Approximate values from a learned model for real and hypothetical materials:

According to ML-r2SCAN+rVV10, Ge₄₈Sb₂₃Te₇S₂₂ glass (remark: a learned potential made the glass) has a Young's modulus of 42.0 GPa.

According to ML-r2SCAN, the (10-10) face of Ba₂Na₂O₁₀Se₃ [P6₃cm] (from the bulk band edges) has an ionization potential of 5.93 eV.